Surrogate-model predictions

According to ML-predicted HSE06, Sr on Y's site next to a vacancy of Y in cubic Y2O3 in Ia-3 has a binding energy ((Sr_Y–V_Y)^- formed from Sr_Y^- + V_Y^0, energy released on pairing) of 0.4 eV.

According to ML-predicted HSE06, the niobium–titanium complex (Nb_W–Ti_W) in 2H-WS2 in #194 has a binding energy ((Nb_W–Ti_W)^- formed from Nb_W^- + Ti_W^0, energy released on pairing) of -0.07 eV.

At the estimated HSE06 level, Be on C's site next to Be on C's site in C in Fd-3m shows a binding energy ((Be_C–Be_C)^+ formed from Be_C^0 + Be_C^+, energy released on pairing) of 4.34 eV.

According to ML-estimated HSE06, the germanium–indium complex (Ge_Ga–In_Ga) in ZB GaAs has a binding energy (Fermi level at the conduction band minimum, energy released on pairing) of 0 eV.

According to surrogate HSE06, the vacancy–vacancy complex (V_N–V_N) in wurtzite AlN has a binding energy ((V_N–V_N)^+ formed from V_N^0 + V_N^+, energy released on pairing) of 0.53 eV.

At the estimated HSE06 level, the indium–silicon complex (In_Al–Si_Al) in corundum (Al2O3) (remark: shallow levels aren't counted) shows a (+/-) charge transition level above the VBM of 6.77 eV.

At the ML-estimated HSE06 level, the silver–gallium complex (Ag_Si–Ga_Si) in diamond cubic Si (remark: shallow levels aren't counted) shows a (0/-) charge transition level above the VBM of 0.66 eV.

At the estimated HSE06 level, the fluorine–phosphorus complex (F_Si–P_Si) in zinc-blende SiGe (alloy with ordered site occupancy) shows a binding energy ((F_Si–P_Si)^2+ formed from F_Si^+ + P_Si^+, energy released on pairing) of 0.24 eV.

At the ML-estimated HSE06 level, F_i diffusion in titanium oxide (TiO2) in #141 (anatase, q=+1) shows a migration barrier of 1.93 eV.

At the ML-estimated HSE06 level, Si migration by the vacancy mechanism in CaF2 in Fm-3m (fluorite-type, on F's site, paired with a vacancy of F, charge -2) shows a migration barrier of 2.65 eV.

At the surrogate HSE06 level, the germanium–rhenium complex (Ge_Ga–Re_Ga) in wurtzite GaN shows a binding energy (neutral defects, energy released on pairing) of 0.66 eV.

At the ML-HSE06 level, the vacancy–copper complex (V_O–Cu_i) in rutile SnO2 in #136 (remark: shallow levels aren't counted) shows a (4+/3+) charge transition level above the VBM of 0.68 eV.

According to ML-estimated HSE06, As on O's site next to Y on Hf's site in HfO2 in Pca21 has a binding energy ((As_O–Y_Hf)^6+ formed from As_O^7+ + Y_Hf^-, energy released on pairing) of 1.53 eV.

According to ML-estimated HSE06, the gallium–yttrium complex (Ga_P–Y_In) in cubic InP in #216 (remark: shallow levels aren't counted) has a (-/2-) charge transition level below the CBM of 0.1 eV.

At the ML-HSE06 level, the tellurium–vacancy pair moving on the oxygen sublattice in SiO2 in #154 (α-quartz, q=-2) shows a migration barrier of 5.11 eV.

At the ML-HSE06 level, the gallium–carbon complex (Ga_La–C_i) in hexagonal La2O3 in #164 shows a binding energy ((Ga_La–C_i)^4+ formed from Ga_La^0 + C_i^4+, energy released on pairing) of 1.33 eV.